Surrogate-model predictions

* P4/mmm FePt(001) on P21/m Pt6Si5(001): ML-estimated r²SCAN+rVV10 work per unit area to separate the interface into two free surfaces 4.57 J m⁻²
* Ce(111) on Al2O3(11−20) (corundum structure): ML-estimated r²SCAN+rVV10 (remark: this method failed a lab check: a work of adhesion's change between two substrates) reversible work per unit area to separate the interface into two free surfaces 1.81 J m⁻²
* film of cubic HfB12(111) on orthorhombic AlGaN2(010) [wurtzite (10-10)]: ML-estimated r²SCAN+rVV10 (remark: this method failed a lab check: work of separation) work per unit area to separate the interface into two free surfaces 3.02 J m⁻²
* film of tetragonal Hf3Te2(001) on zircon-type CaCrO4(101): ML-estimated r²SCAN+rVV10 (remark: this method failed a lab check: work of separation) work per unit area to separate the interface into two free surfaces 0.33 J m⁻²
* film of rhombohedral AgInO2(01-12) on matlockite-type BaHBr(001): ML-estimated r²SCAN+rVV10 work per unit area to separate the interface into two free surfaces 0.51 J m⁻²
* film of cubic Fe(110) on body-centered cubic Na(111): ML-estimated r²SCAN+rVV10 work per unit area to separate the interface into two free surfaces 1.58 J m⁻²
* Pm-3m CuAu3(100) on P63/mmc Zn(10-10): ML-estimated r²SCAN+rVV10 work per unit area to separate the interface into two free surfaces 2.44 J m⁻²
* film of hexagonal Y5Ge3(0001) on antifluorite Na2Te(111): ML-estimated r²SCAN+rVV10 (remark: this method failed a lab check: work of separation) work per unit area to separate the interface into two free surfaces 0.97 J m⁻²
* film of tetragonal Pt2Si(101) on D03 Fe3Si(111): ML-estimated r²SCAN+rVV10 work per unit area to separate the interface into two free surfaces 4.4 J m⁻²
* Pm-3m Ba3SnO(110) on Fd-3m Si(110): ML-estimated r²SCAN+rVV10 (remark: this method failed a lab check: work of separation) work per unit area to separate the interface into two free surfaces 1.61 J m⁻²
* film of Fe2P-type Pd2Si(10-10) on orthorhombic MgGeN2(100): ML-estimated r²SCAN+rVV10 (remark: this method failed a lab check: work of separation) work per unit area to separate the interface into two free surfaces 2.43 J m⁻²
* film of face-centered cubic Au(110) on tetragonal VNi3(101): ML-estimated r²SCAN+rVV10 work per unit area to separate the interface into two free surfaces 4.22 J m⁻²